Estimated by a model fitted to DFT

cubic SrPd2 (111) deposited on TaN (10-10) (P-6m2) / ML-estimated r²SCAN+rVV10 / work of separation: 1.9 J/m²
trigonal Te (10-10) deposited on orthorhombic MgB7 (011) / ML-estimated r²SCAN+rVV10 / work of separation: 1.3 J/m²
hexagonal YCu5 (11-21) deposited on rutile RuO2 (100) / ML-estimated r²SCAN+rVV10 / work of separation: 2.8 J/m²
hexagonal Ta2AlC (0001) deposited on zircon-type NbBO4 (110) / ML-estimated r²SCAN+rVV10 (remark: this method failed a lab check: work of separation) / work of separation: 3.2 J/m²
cubic K2SiF6 (111) deposited on wurtzite-derived Mg2PN3 (100) / ML-estimated r²SCAN+rVV10 / work of separation: 0.4 J/m²
rhombohedral SrCN2 (01-12) deposited on trigonal Si3N4 (10-10) / ML-estimated r²SCAN+rVV10 / work of separation: 1.9 J/m²
orthorhombic Ni3B (010) deposited on bcc Na (111) / ML-estimated r²SCAN+rVV10 / work of separation: 1.8 J/m²
AuCu3-type TmIn3 (110) deposited on MAX-phase Ti2GaN (0001) / ML-estimated r²SCAN+rVV10 / work of separation: 3.1 J/m²
cubic TiN (100) deposited on Cu3Au-type PaIr3 (100) / ML-estimated r²SCAN+rVV10 / work of separation: 2.8 J/m²
Heusler Co2MnSn (100) deposited on cubic SrF2 (111) / ML-estimated r²SCAN+rVV10 (remark: this method failed a lab check: work of separation) / work of separation: 0.8 J/m²
cubic YZn (100) deposited on bcc Cr (111) / ML-estimated r²SCAN+rVV10 / work of separation: 3.3 J/m²
β-W (110) deposited on hexagonal WN (10-10) / ML-estimated r²SCAN+rVV10 / work of separation: 3.7 J/m²